A fitted model's guesses for known or invented materials (not first-principles results):

cubic BaF₂(111)/orthorhombic WP₂(021) junction, fit 4
functional: ML-r²SCAN+rVV10
shortest distance across the interface: 1.82 Å

Fm-3m SrO(100) on Cmce P(010)
functional: ML-r²SCAN+rVV10
shortest distance across the interface: 3.36 Å

Fd-3m YIr2(110) on C2/m Ga2O3(100)
functional: ML-r²SCAN+rVV10
shortest distance across the interface: 2.19 Å

rhombohedral AlF₃(101̄4)/cubic Si(111) junction
functional: ML-r²SCAN+rVV10
shortest distance across the interface: 1.76 Å

Pm-3m NbRh3(100) on P63/mmc BN(0001)
functional: ML-r²SCAN+rVV10
shortest distance across the interface: 2.25 Å

hexagonal Re(0001)/cubic Si(111) junction, fit 2
functional: ML-r²SCAN+rVV10
shortest distance across the interface: 2.44 Å

orthorhombic NiSb₂(010)/cubic SiGe(110) junction
functional: ML-r²SCAN+rVV10
shortest distance across the interface: 2.39 Å

hexagonal Be(0001)/tetragonal SnO₂(110) junction
functional: ML-r²SCAN+rVV10
shortest distance across the interface: 1.56 Å